Estimated by a model fitted to DFT

{"compound": "β-Si3N4", "system": "Ge on Si's site next to Zr on Si's site", "method": "ML-estimated HSE06", "remark": "shallow levels aren't counted", "energy of the 0/-2 transition below the conduction band bottom [eV]": 1.39}